Surrogate-model predictions

Crystal & Space group & Case & Method & Binding energy (positive if they attract) (Mo_Hf(+2) + Si_Hf(+1) → Mo_Hf–Si_Hf(+3)) [eV] \\
\hline
monoclinic HfO2 & P21/c & nearest-neighbor pair of Si in place of one Hf atom and Mo substituting for Hf & estimated HSE06 & 0.21 \\